Output of a DFT surrogate for materials that may not exist (not first-principles results):

Calculations on CoZr4P (#124) with ML-r²SCAN yield an estimated band gap Eg of 0.00 eV.
With ML-HSE06 + spin-orbit coupling, we obtain for In0.75Ga0.25As0.75Sb0.25/In0.9375Ga0.0625As0.5Sb0.5 on InP(001) (remark: this method failed a lab check) a conduction-band edge of In0.9375Ga0.0625As0.5Sb0.5 above that of In0.75Ga0.25As0.75Sb0.25 of 0.18 eV.
Calculations on amorphous Hf41Ti37La22 oxide with ML-r²SCAN with HSE06's shift (remark: a learned potential made the glass; this method failed a lab check) yield an estimated Tauc bandgap Eg of 4.41 eV.
With ML-r²SCAN, we obtain for Ti4Hf3Na6O17 (#3) an electron band mass of 3.1 m0.
Calculations on amorphous Zr74Bi20Ge6 oxide with ML-r²SCAN+rVV10 (remark: a learned potential made the glass) yield a Young modulus of 111 GPa.
Calculations on a-La–Si–O (37.2 at.% La, 2.4 at.% Si and 60.5 at.% O) with ML-r²SCAN+rVV10 (remark: a learned potential made the glass) yield a Young modulus of 77 GPa.
Calculations on Ti2O3F2 (#65) with ML-GW (G0W0@r²SCAN) yield an estimated band gap Eg of 4.35 eV.
Calculations on U4Np6Ra2P9C3 (#120) with ML-r²SCAN yield a bulk modulus B of 79 GPa.
With ML-HSEsol, we obtain for MgPuS2O8 (#12) an estimated band gap Eg of 2.94 eV.
With ML-BEEF-vdW, on RPBE's structures, we obtain for the Al4RhSr (010) surface (#63) a Cl adsorption energy (BEEF-vdW) of -2.15 eV.
Calculations on a potassium (110) coating on silicon carbide (10−10) (4H structure) with ML-r²SCAN+rVV10 (remark: this method failed a lab check) yield a W_sep of 1.20 J/m².
Calculations on Zn on Al's site in CuCdZnAlTe4 (Pc) (in the growth that favours it most) with ML-r²SCAN+rVV10 with HSE06 band edges (remark: further charges may be stable) yield a formation energy ΔEf with the Fermi level at the center of the bandgap of -0.22 eV.
Calculations on ZrTe3 on AlGaAs2(001) with ML-r²SCAN with HSE06 band edges (remark: this method failed a lab check) yield an electron Schottky barrier of 0.99 eV.
Calculations on RbSc3Nb2Te8 (Cm) with ML-r²SCAN and r²SCAN+rVV10 yield a static εr of 19.4.
Calculations on hexagonal molybdenum mononitride (10-10) deposited on cubic Nb3Pt (100) with ML-r²SCAN+rVV10 (remark: this method failed a lab check) yield a W_sep of 4.47 J/m².
Calculations on La16Pb2S12O3F (Pmc21) with ML-HSE yield an estimated band gap Eg of 0.00 eV.
With ML-r²SCAN, we obtain for zinc telluride (110) covered by ScIn3 a γ_int of 0.20 J/m².
With ML-r²SCAN+U+rVV10, we obtain for the CuS2O7 (11-1) surface (#15) a valence band maximum below the vacuum level of 8.92 eV.
Calculations on P-6m2 NbN(10-11) on I-42d CaGeN2(101) with ML-r²SCAN+rVV10 with HSE06 band edges (remark: this method failed a lab check) yield an electron Schottky barrier of 1.32 eV.
With ML-GGA-PBEsol, we obtain for the (0001) surface of SrCu (R-3m) a surface energy σ of 0.33 J/m².
Calculations on the CuMgN (001) surface (#131) with ML-r²SCAN yield an electron work function of 3.46 eV.
With ML-r²SCAN with hybrid band edges, we obtain for amorphous Sc0.9Tm0.1O1.5 on Si (remark: a learned potential made the glass; this method failed a lab check; 4f levels left out) a conduction band offset (Sc0.9Tm0.1O1.5 relative to Si) of 1.58 eV.
Calculations on titanium disilicide (021) [Cmcm] on a rhombohedral zinc metastannate (11-20) substrate with ML-r²SCAN+rVV10 with HSE06 band edges (remark: this method failed a lab check) yield an electron Schottky barrier of -0.24 eV.
With ML-r²SCAN+rVV10 with HSE06 band edges, we obtain for Amm2 BaTiO3(100) on Fm-3m PbTe(100) a valence-band edge of BaTiO3 above that of PbTe of -2.89 eV.
Calculations on a tellurium self-interstitial in Bi2Te2Se (#166) with ML-r²SCAN+rVV10 with HSE06 band edges (remark: further charges may be stable) yield a (0/+) donor level above the valence band of 0.40 eV.
With ML-r²SCAN, we obtain for Ru2K3O8 (#47) an E_form of -1.28 eV per atom.
Calculations on a neutral missing cadmium atom in Be11Cd3Te14 (#115) (Cd-rich) with ML-r²SCAN yield an E_f of 1.49 eV.
With ML-r²SCAN, we obtain for Ru/Tc site exchange in TcRuBiO6 (#146) (charge: 0) a site-exchange energy for two neighboring atoms of -0.08 eV.
Calculations on the Bi2AuAgSr2 (10-11) surface (#187) with ML-r²SCAN+rVV10 yield an electron work function of 3.20 eV.
With ML-r²SCAN+rVV10, we obtain for amorphous Ti32Ta30W29Ba9 oxide (remark: a learned potential made the glass) a Young modulus of 64 GPa.
Calculations on the (10-11) surface of Zr6Ge2B (P-62m) with ML-r²SCAN yield a r²SCAN adsorption energy of O of -3.70 eV.
Calculations on the MgLi2Br4 (131) surface (#65) (from the bulk band edges) with ML-HSE yield a valence band maximum below the vacuum level of 7.75 eV.